| Crystal | Symmetry | System | Method | Result |
|---|---|---|---|---|
| Tm3ZrN4 | Cmmm | (151) surface | ML-RPBE | O adsorption energy (RPBE) -0.30 eV |
| Zr3TiMn8 | R3m | (0001) surface | an ML model of the study of adsorption in HSE06 (starting from r2SCAN's structures) | adsorption energy E_ads of O at the HSE06 level -2.42 eV |
| copper monoselenide (CuSe) | #166 | (0001) face | an ML model of the study of adsorption in HSE06 (starting from r2SCAN's structures) | adsorption energy E_ads of H at the HSE06 level 0.15 eV |
| HfCu2Mo2S7 | P1 | (210) surface | ML-RPBE | Cl adsorption energy (RPBE) -0.66 eV |
| Ta₂CrOs(100) slab | #225 | - | ML-RPBE | ΔE_OH* (RPBE) -1.72 eV |
| PtRh₃(0001) slab | #194 | - | an ML model of the study of adsorption in HSE06 (starting from r2SCAN+rVV10's structures) | adsorption energy E_ads of O at the HSE06 level 0.69 eV |
| Ni₅Se₆S₂(100) slab | #212 | - | ML-RPBE | ΔE_CO* (RPBE) -0.54 eV |
| Pt₅Al₂Si(201) slab | #55 | - | ML-BEEF-vdW, on RPBE's structures | adsorption energy ΔE_H calculated with the BEEF-vdW functional -0.34 eV |
| Y₃FeSi₃(20-1) slab | #12 | - | ML-RPBE | N adsorption energy (RPBE) -0.97 eV |
| Ce6PaO12 | R-3 | (01-12) surface | ML-RPBE | O adsorption energy (RPBE) -0.69 eV |
| YCuIn₂(001) slab | #139 | - | ML-RPBE | O adsorption energy (RPBE) -1.33 eV |
| GeW₂O₇(001) slab | #2 | - | an ML model of the study of adsorption in HSE06+D4 (starting from r2SCAN+rVV10's structures) | CO adsorption energy (HSE06+D4) -0.50 eV |
| BaLaFeO4 | P212121 | (310) surface | an ML model of the study of adsorption in HSE06 (starting from r2SCAN's structures) | ΔE_ads(CO) at the HSE06 level -0.61 eV |
| PtAl(101) slab | #123 | - | ML-r²SCAN | adsorption energy E_ads of H at the r2SCAN level -0.30 eV |
| CaGaN(001) slab | #129 | - | ML-RPBE | ΔE_OH* (RPBE) -0.66 eV |
| Sc₂GeAs(010) slab | #63 | - | ML-BEEF-vdW, on RPBE's structures | adsorption energy ΔE_H calculated with the BEEF-vdW functional 0.29 eV |
| Y₃In₂Ga₃O₁₂(110) slab | #230 | - | an ML model of the study of adsorption in HSE06 (starting from r2SCAN's structures) | ΔE_ads(OH) at the HSE06 level 0.10 eV |
| Al₃Cu₂Tl₂(001) slab | #10 | - | ML-RPBE | Cl adsorption energy (RPBE) -0.32 eV |
| Pd₅Se₄(001) slab | #14 | - | an ML model of the study of adsorption in HSE06+D4 (starting from r2SCAN+rVV10's structures) | CO adsorption energy (HSE06+D4) -0.97 eV |
| BeZnSn₂Sb₄(100) slab | #82 | - | ML-RPBE | S adsorption energy (RPBE) -0.90 eV |
| In31Bi29O | Cm | (001) surface | ML-RPBE | N adsorption energy (RPBE) 0.88 eV |
| Ta₇Ti₂Si₁₆WAu(001) slab | #82 | - | ML-RPBE | O adsorption energy (RPBE) -0.38 eV |
| Co₃SbMoP₂(03-2) slab | #1 | - | an ML model of the study of adsorption in HSE06 (starting from r2SCAN's structures) | ΔE_ads(COOH) at the HSE06 level -1.49 eV |
| LuPt2As6 | P-3m1 | (01-11) surface | an ML model of the study of adsorption in HSE06 (starting from r2SCAN's structures) | adsorption energy E_ads of H at the HSE06 level -0.24 eV |
| MnRh₅Pt₂(301) slab | #139 | - | ML-BEEF-vdW, on RPBE's structures | adsorption energy ΔE_N calculated with the BEEF-vdW functional -0.50 eV |
| BaAl₂HfO₆(201) slab | #2 | - | ML-RPBE | H adsorption energy (RPBE) 1.41 eV |
| Ru₃GaSe₄(001) slab | #121 | - | ML-r²SCAN | E_ads of H₂O (r2SCAN) -0.55 eV |
| Hf7Ho35Bi12 | C2/m | (010) surface | ML-r²SCAN | adsorption energy E_ads of H at the r2SCAN level -1.22 eV |
| Sr₄Bi₂N(103) slab | #139 | - | ML-r²SCAN | E_ads of CO (r2SCAN) -1.26 eV |
| CoPd₃(103) slab | #123 | - | an ML model of the study of adsorption in HSE06+D4 (starting from r2SCAN+rVV10's structures) | H adsorption energy (HSE06+D4) -0.62 eV |
| zirconium dihydride (ZrH₂) | #139 | (101) face | ML-RPBE | O adsorption energy (RPBE) -1.34 eV |
| chalcopyrite lithium aluminum telluride(110) slab | - | - | ML-RPBE | H adsorption energy (RPBE) 0.81 eV |